# Neural-network predictions for materials that may not exist

ML-hybrid DFT (HSE06) predicts that BeAlIO6 [P-31c, #163] has an estimated VBM–CBM gap of 4.12 eV.